{"formula": "P-6m2 MoC(11-20) on R-3c NdAlO3(0001)", "xc": "ML-r²SCAN+rVV10", "remark": "this method failed a lab check", "ideal work of separation (W_sep) [J/m2]": 1.8}
{"formula": "AlInP₂ (112) (P4̄m2) [zincblende (110)]/Pt₃Si (101̄) (C2/m) interface", "xc": "ML-r²SCAN+rVV10", "remark": "this method failed a lab check", "ideal work of separation (W_sep) [J/m2]": 2.2}
{"formula": "LaN (100) (Fm3̄m)/Ru (0001) (P6₃/mmc) interface, lattice match 3", "xc": "ML-r²SCAN+rVV10", "remark": "this method failed a lab check", "ideal work of separation (W_sep) [J/m2]": 2.2}
{"formula": "6H SiC (0001)B/CdAs₂ (100) (I4₁22) interface", "xc": "ML-r²SCAN+rVV10", "remark": "this method failed a lab check", "ideal work of separation (W_sep) [J/m2]": 2.0}